ML-r²SCAN predicts that Fe2 La2 Y3 (C2/m) has a D(E_F) of 0.9 per eV per atom.